Estimates only: a machine-learned model predicted what each named method would give, and no value below is a calculation or measurement. Some random noise has been added.

Based on estimated r²SCAN, the segregation energy (energy change on moving the dopant from inside the semiconductor to its most stable interface site) for the Hf3Si2/Si(100) heterointerface hosting the Be_Si substitutional defect (remark: an idealized interface) is estimated at about -2.5 eV.
Note on the ZrB12 (relaxed from COD 8100741)/Si(110) heterointerface hosting substitutional Mg on the Si site (remark: an idealized interface): dopant segregation energy with estimated r²SCAN is about -2.3 eV.
In the case of Nb3Ga on Ge(110) with a single N interstitial at the interface (remark: an idealized interface), the segregation energy from estimated r²SCAN is about -3.0 eV.
Estimated interface segregation energy (lowest-energy interface site minus semiconductor bulk site) for C on a host lattice site at the interface between LaSi2 and SiGe(110) (remark: an idealized interface) (estimated r²SCAN): about -1.3 eV.
Estimated dopant segregation energy (best interface site relative to the semiconductor interior, negative if the interface is preferred) for interstitial Ni at an interface site in the RuO2 (rutile type)/Si(100) stack (remark: an idealized interface) (estimated r²SCAN): -0.6 eV.
Estimated r²SCAN interfacial segregation energy (energy at the preferred interface site, taking the semiconductor interior as zero) for one Al atom in an interstitial position where Ni3Ge (Cu3Au type) meets Ge(110) (remark: an idealized interface): about -3.1 eV.
Entry for Pd at an interstitial site at the interface of Ge(110) with an overlayer of Fe (remark: an idealized interface): estimated r²SCAN energy of segregation (dopant at the optimal interface site minus dopant in the semiconductor) = -2.1 eV.
The interfacial segregation energy obtained with estimated r²SCAN for the Zn_Si substitutional defect at the interface that Si(100) forms with Pb (remark: an idealized interface) is -1.3 eV.
For a single Mg atom replacing Si at the boundary between Si(100) and a film of Sn (remark: an idealized interface), the interface segregation energy (referenced to the dopant inside the semiconductor, negative if the best interface site attracts it) at the estimated r²SCAN level of theory is -2.6 eV.
The energy of segregation (dopant at the optimal interface site minus dopant in the semiconductor) that estimated r²SCAN assigns to the Sb-on-Ge substitution at the plane of contact between MoSi2 (MoSi2 type) and Ge(100) (remark: an idealized interface) is -1.4 eV.
System: an interface between Pd2Si (Fe2P type) and SiGe(110) containing Mg at a site normally held by Si (remark: an idealized interface); functional: estimated r²SCAN; energy of segregation (dopant at the optimal interface site minus dopant in the semiconductor): -2.5 eV.
The estimated r²SCAN functional places the interface segregation energy for Sb substituting for Si at the interface that Si(110) forms with NiSi2 (remark: an idealized interface) at -1.0 eV.
For reference, the estimated r²SCAN dopant segregation energy (positive if the dopant prefers the semiconductor interior to every interface site) for an interstitial Ti atom located at the Si(100)/a-Hf0.5Zr0.5O1.45N0.36 boundary (remark: an idealized interface; a learned potential made the glass) is -2.8 eV.
